Estimates for ideal, clean interfaces

We ran surrogate r²SCAN+rVV10 on copper diselenide (101)/platinum digermanide (010) and found that its work of separation is 1.15 J/m^2.

When Cu$_{3}$Al(100)/cobalt aluminide (110) is calculated with surrogate r²SCAN+rVV10, the work of separation is 3.81 J/m^2.

When V$_{3}$S(110)/PtSn$_{2}$(110) is calculated with surrogate r²SCAN+rVV10, the work of separation is 2.09 J/m^2.

We ran surrogate r²SCAN+rVV10 on tin(100)/magnesium orthosilicate (100) (remark: this method failed a lab check: work of separation) and found that its work of separation is 0.53 J/m^2.

We ran surrogate r²SCAN+rVV10 on strontium(10$\bar{1}$1)/Sr$_{2}$Sn(001) (remark: this method failed a lab check: work of separation) and found that its work of separation is 0.74 J/m^2.

When the zirconium monosilicide (210)–iridium(111) interface is calculated with surrogate r²SCAN+rVV10 (remark: this method has passed no lab check, and failed one on pairs that react), the work of separation is 4.27 J/m^2.

We ran surrogate r²SCAN+rVV10 on P63/mmc Ti2AlC(0001) on Pm-3m YbPd(111) and found that its work of separation is 3.56 J/m^2.

We ran surrogate r²SCAN+rVV10 on P63/mmc AgAlO2(10-10) on Pm-3m CsAu(110) and found that its work of separation is 0.64 J/m^2.

We ran surrogate r²SCAN+rVV10 on rubidium fluoride (100)/zinc chloride (010) and found that its work of separation is 0.44 J/m^2.

When cesium lead chloride (100)/magnesium sulfide (100) is calculated with surrogate r²SCAN+rVV10, the work of separation is 0.4 J/m^2.

When erbium arsenide (100)/silver gallium sulfide (101) is calculated with surrogate r²SCAN+rVV10 (remark: this method failed a lab check: work of separation), the work of separation is 0.93 J/m^2.

We ran surrogate r²SCAN+rVV10 on tungsten disilicide (101)/cubic zinc sulfide (110) (remark: this method failed a lab check: work of separation) and found that its work of separation is 1.23 J/m^2.

When titanium(10$\bar{1}$0)/ThNi$_{2}$(10$\bar{1}$0) is calculated with surrogate r²SCAN+rVV10, the work of separation is 4.94 J/m^2.

We ran surrogate r²SCAN+rVV10 on LaMg$_{2}$(111)/niobium diboride (0001) and found that its work of separation is 4.02 J/m^2.

We ran surrogate r²SCAN+rVV10 on P63/mmc Mg(10-10) on Cmcm CrB(111) and found that its work of separation is 2.48 J/m^2.

When NiMnSb(100)/ditantalum silicide (101) is calculated with surrogate r²SCAN+rVV10, the work of separation is 3.97 J/m^2.

We ran surrogate r²SCAN+rVV10 on Pm-3m PdCu3(100) on R-3 MnTiO3(0001) (remark: this method failed a lab check: work of separation) and found that its work of separation is 1.37 J/m^2.

When molybdenum(111)/dinickel germanide (101) is calculated with surrogate r²SCAN+rVV10, the work of separation is 4.31 J/m^2.

When SiGe(110)/bismuth dioxide (100) is calculated with surrogate r²SCAN+rVV10, the work of separation is 1.97 J/m^2.

When hafnium(10$\bar{1}$0)/IrGe(001) is calculated with surrogate r²SCAN+rVV10, the work of separation is 4.28 J/m^2.

When indium bismuthide (001)/TiW(100) [bcc (100)] is calculated with surrogate r²SCAN+rVV10, the work of separation is 2.5 J/m^2.

When Pt$_{5}$Se$_{4}$(001)/Hf$_{5}$Te$_{4}$(100) is calculated with surrogate r²SCAN+rVV10, the work of separation is 0.9 J/m^2.

When sodium chloride (100)/potassium zinc fluoride (100) is calculated with surrogate r²SCAN+rVV10, the work of separation is 0.86 J/m^2.

When titanium nitride (100)/NaInS$_{2}$(10$\bar{1}$1) is calculated with surrogate r²SCAN+rVV10 (remark: this method failed a lab check: work of separation), the work of separation is 0.52 J/m^2.